Estimates, from a fitted model

Table. ML-estimated band gap [eV].
ZrAgWO6 | 2.9
Ho0.9985Ce0.0015AlO3 | 7.8
CaCr0.02Se0.98O4 | 4.5
La3Ti2In9S22 | 1.5
Na3Zn(AlO2)5 | 5.1
Be3O2 | 3.6
Rb2Sn2Pb3S8 | 1.8
Ir3GaSeO9 | 1.6
Ba3Ga2As4 | 1.0
K2TiI6 | 1.1
ZrCo16Te2P2S21 | 0.38
LiAl0.8In0.2S2 | 4.2
VCu2As2Se9 | 1.0
Zn0.79Mn0.21Te | 2.2
HgB2S2O2 | 3.2
Ba2SrOsO5.94S0.06 | 1.3